crystal & symmetry & functional & index of refraction at 589 nm \\
\hline
KAsPb2Se2ClO10 & Pc & ML-r2SCAN shifted to the HSE06 gap & 1.92 \\
YBiGa2O8 & F222 & ML-r2SCAN+U shifted to the HSE06 gap & 2.31 \\